Estimates for ideal, clean interfaces

surrogate r2SCAN+rVV10 predicts that the MgB₂(101̄1)/HgCdTe₂(100) [zincblende (110)] interface (remark: this method failed a lab check: work of separation) has a work of separation of 0.91 J/m². surrogate r2SCAN+rVV10 predicts that the Ti₅Si₃(0001)/MgBr₂(0001) interface (remark: this method failed a lab check: work of separation) has a work of separation of 0.54 J/m². surrogate r2SCAN+rVV10 gives Nb(110) on SrMoO4(001) (scheelite structure) (remark: this method failed a lab check: a work of adhesion's change between two substrates) a work of separation of 1.88 J/m². surrogate r2SCAN+rVV10 gives the Mo(111)/PbSe(111) interface (remark: this method failed a lab check: work of separation) a work of separation of 2.34 J/m². surrogate r2SCAN+rVV10 predicts that I4/m Hf5Te4(100) on F-43m YPtSb(110) (remark: this method failed a lab check: work of separation) has a work of separation of 1.2 J/m². surrogate r2SCAN+rVV10 predicts that Pna21 BiInO3(110) on Pm-3m CsPbCl3(100) has a work of separation of 0.53 J/m². surrogate r2SCAN+rVV10 gives the ScS(100)/HfB₁₂(111) interface a work of separation of 3.22 J/m². surrogate r2SCAN+rVV10 predicts that the Zr₂Ni(110)/CoSn₂(110) interface has a work of separation of 4.16 J/m². surrogate r2SCAN+rVV10 predicts that the AlInN₂(100) [wurtzite (11-20)]/Gd₃BiO₃(100) interface has a work of separation of 1.96 J/m². surrogate r2SCAN+rVV10 predicts that the KCl(100)/TlF₃(010) interface has a work of separation of 0.44 J/m². surrogate r2SCAN+rVV10 gives the BaB₂O₄(112̄0)/Cs₂O(0001) interface a work of separation of 0.33 J/m². surrogate r2SCAN+rVV10 gives I4/mcm CoSn2(101) on Pm-3m MgAg(111) a work of separation of 1.68 J/m². surrogate r2SCAN+rVV10 gives Fm-3m LaMg3(100) on Im-3m W(111) a work of separation of 3.17 J/m². surrogate r2SCAN+rVV10 predicts that P63/mmc TaS2(0001) on Pm-3m ScPt3(100) has a work of separation of 2.31 J/m². surrogate r2SCAN+rVV10 predicts that S-ended Ti₂SC(0001) with a Ru(0001) overlayer (remark: this method has passed no lab check, and failed one on pairs that react) has a work of separation of 2.49 J/m². surrogate r2SCAN+rVV10 gives I4/mcm Fe2B(001) on Fd-3m ZnAl2S4(100) (remark: this method failed a lab check: work of separation) a work of separation of 2.21 J/m². surrogate r2SCAN+rVV10 predicts that Sr₂TiO₄(001) with a Pb(111) overlayer (remark: this method failed a lab check: a work of adhesion's change between two substrates) has a work of separation of 0.54 J/m². surrogate r2SCAN+rVV10 gives the Ni(111)/Li₃As(101̄1) interface (remark: this method failed a lab check: work of separation) a work of separation of 1.71 J/m². surrogate r2SCAN+rVV10 gives the K₂Te(111)/LuPO₄(110) interface a work of separation of 0.53 J/m². surrogate r2SCAN+rVV10 predicts that the V(110)/ZnO(101̄0) interface (remark: this method failed a lab check: work of separation) has a work of separation of 3.01 J/m². surrogate r2SCAN+rVV10 gives P63/mmc Nb2AlC(0001) on P-3m1 PdTe2(0001) a work of separation of 2.97 J/m². surrogate r2SCAN+rVV10 gives the ZnTe(111)B/Ca₂Ge(100) interface a work of separation of 1.16 J/m². surrogate r2SCAN+rVV10 predicts that Pm-3m LaMg(100) on P42/mnm V8N(110) has a work of separation of 2.71 J/m². surrogate r2SCAN+rVV10 gives the Li(111)/LiI(100) interface (remark: this method failed a lab check: work of separation) a work of separation of 0.39 J/m².